formula, symmetry, functional, remark, result
amorphous B2O3-Y2O3-SiO2 (molar ratio 57.3:24.5:18.2), -, ML-r2SCAN+rVV10, a learned potential made the glass, formation energy -3.0 eV/atom
Ce2 Mo1 Se12 Te2 W1, "Imma, No. 74", ML-r2SCAN+rVV10, -, shear modulus 16 GPa
In0.3125Ga0.6875As0.5Sb0.5/InAs interface (substrate: In0.875Al0.125As(001)), -, ML-HSE06 with spin–orbit coupling, this method failed a lab check, hole barrier from the first layer into the second 0.4 eV
amorphous ZrO2-Ta2O5-SiO2 (molar ratio 48.2:17.6:34.1), -, ML-r2SCAN+rVV10, a learned potential made the glass, Young's modulus 93 GPa